Machine-learning estimates for materials that may not exist (not first-principles results).

Within ML-DFT-r2SCAN, Zr3NaC2O2 (Cc) is found to have an incompressibility of 165 GPa. Within ML-r²SCAN with hybrid band edges, amorphous Hf0.9Ca0.1O1.9 in contact with GaN (remark: a learned potential made the glass; this method failed a lab check) is found to have a conduction band discontinuity (Hf0.9Ca0.1O1.9 relative to GaN) of 1.93 eV. The (1 0 2) face of MnRhZn6 intermetallic (P4/mmm) was studied in ML-DFT-r2SCAN, where its surface energy σ equals 1.30 J m-2. amorphous Al0.8Sm0.2O1.5 in contact with 4H-SiC was studied in ML-r²SCAN with hybrid band edges (remark: a learned potential made the glass; this method failed a lab check; 4f levels left out), where its conduction band discontinuity (Al0.8Sm0.2O1.5 relative to 4H-SiC) equals 0.93 eV. Within ML-DFT-r2SCAN, the Hf2Pd/BeTe(001) contact is found to have an interfacial energy of 0.61 J m-2. Ir(001) on CoSi2(110) (fluorite structure) was studied in ML-r²SCAN+rVV10 (remark: this method failed a lab check), where its work of separation W_sep equals 5.26 J m-2. Within ML-DFT-r2SCAN, Sb6ZrRh2(1 0 1) surface (I4/mmm) is found to have an E_vac − EF of 4.58 eV. Within ML-r²SCAN with HSE06 band edges, the Ta3Sb/CdTe(001) contact (remark: this method failed a lab check) is found to have an n-SBH of 0.53 eV. zinc aluminum tin nitride (ZnAl2SnN4) (C2/c) was studied in ML-DFT-r2SCAN, where its electronic contribution to the dielectric constant from r2SCAN equals 5.24. Within ML-DFT-r2SCAN, the V3Ge/Ge(001) contact is found to have an interfacial energy of 1.09 J m-2. Within ML-r²SCAN+rVV10, a bilayer of Cr3Se4 (remark: this method failed a lab check) is found to have an ideal work of separation of 0.368 J m-2. Within ML-DFT-r2SCAN, LaSb3Te3O3 (F-43m) is found to have an electronic contribution to the dielectric constant from r2SCAN of 15.5. ScGe6As5Se9 (R3m) was studied in ML-r²SCAN+rVV10, where its CBM effective mass equals 0.35 m0. monolayer SnSe2 supported on VSe2 was studied in ML-r²SCAN+rVV10, where its energy per unit area to separate the interface into unrelaxed slabs equals 0.25 J m-2. Within ML-DFT-r2SCAN, the (112) surface of EuCo2B2C (I4/mmm) is found to have a surface energy σ of 1.62 J m-2. Within an ML model of a dielectric-dependent hybrid+SOC, the interface of PbTiO3 with LaAl0.25Sc0.75O3, coherently strained to (001)-oriented BiScO3 (remark: this method failed a lab check) is found to have a valence band step from LaAl0.25Sc0.75O3 to PbTiO3 of 1.10 eV.